Within ML-r²SCAN, Na3Sc2Pb3 in No. 193 is found to have a shear modulus G of 17.4 GPa.
amorphous Hf48N42Ti10 oxide was studied in ML-r²SCAN (remark: a learned potential made the glass), where its ε(0) equals 14.5.